Estimates for ideal, clean interfaces

crystal & functional & remark & work of separation [J/m^2] \\
\hline
AuCu3-type TmIn$_{3}$(111)/benitoite-type BaTiSi$_{3}$O$_{9}$(0001) interface & estimated r2SCAN+rVV10 & this method failed a lab check: work of separation & 1.91 \\
hexagonal YGa$_{2}$(11$\bar{2}$0)/fcc Rh(111) interface & estimated r2SCAN+rVV10 & - & 3.9 \\
cubic Ag$_{2}$O(100)/half-Heusler YPtSb(110) interface & estimated r2SCAN+rVV10 & - & 2.89 \\
monoclinic NdS$_{2}$(010)/tetragonal RbAlF$_{4}$(001) interface & estimated r2SCAN+rVV10 & - & 0.33 \\